Neural-network predictions for materials that may not exist (not simulated directly):

When Pr replacing Er (PrEr) in ordered ErTe0.5S2.5 in Pnma (in the growth that favours it most) is calculated with ML-r2SCAN with HSE06 band edges (remark: further charges may be stable), the ΔHf (EF = E_VBM + Eg/2) is 0.05 eV.